Values estimated by a neural network for known or invented materials:

We ran ML-RPBE on hexagonal FeThP(11-21) (P-62m) and found that its adsorption energy of N by RPBE is -1.77 eV. When tetragonal Co2Fe3Si3 (I-42d) is calculated with ML-r2SCAN meta-GGA, the shear modulus is 110 GPa. We ran ML-HSE06 hybrid DFT on the point defect Sn_Bi in monoclinic Bi2Sr2O2Se3 (C2/m) (remark: further charges may be stable) and found that its transition level above valence band (0/-1) is 0.46 eV. When MgCrO4 (Cmcm) (at 300 K) is calculated with ML-r2SCAN meta-GGA, the isotopically pure lattice thermal conductivity is 9.7 W/(m K). We ran ML-r2SCAN+rVV10 on a learned potential's paths on Cl migration by the vacancy mechanism in Ca5As3Cl (I4/mcm) (charge: -1, path: the easiest) and found that its migration barrier is 1.79 eV. When the Lu/AlAs (001) interface is calculated with ML-r2SCAN meta-GGA, the interface energy is -1.84 J/m². We ran ML-r2SCAN meta-GGA on glassy iridium-indium-platinum (48 at.% Ir, 47 at.% In and 5 at.% Pt) (remark: a learned potential made the glass) and found that its formation energy is -0.05 eV/atom. We ran ML-r2SCAN+rVV10 on Pb(111) on Li3PO4(110) (lithiophosphate structure) (remark: this method failed a lab check) and found that its work of separation is 0.28 J/m². We ran ML-r2SCAN+rVV10 with HSE06 band edges on fcc Au (111)/cubic Tl2PtCl6 (111) (remark: this method failed a lab check) and found that its electron barrier is 0.36 eV. We ran an ML model of a dielectric-dependent hybrid + SOC on the PbTiO3/Sr0.5Ba0.5TiO3 heterojunction on SrTiO3(001) (remark: this method failed a lab check) and found that its electron barrier from the first layer into the second is 0.02 eV. We ran ML-r2SCAN+rVV10 on the NiSi2 (110)/BiOCl monolayer contact and found that its unrelaxed work of separation is 0.27 J/m². When monoclinic Sc2Na3AsS6 (C2/m) is calculated with ML-HSE06 hybrid DFT, the estimated band gap is 2.89 eV.